ML-r2SCAN+rVV10 with HSE06 band edges gives cobalt replacing molybdenum (CoMo) in molybdenum(IV) sulfide [#160] (remark: further charges may be stable) a (0/1-) acceptor level above the valence band of 0.5 eV. ML-DFT-HSE06 gives sulfur replacing chlorine (SCl) in Cs₆CdCl₈ [#225] (remark: further charges may be stable) a (0/1-) acceptor level above the valence band of 2.6 eV.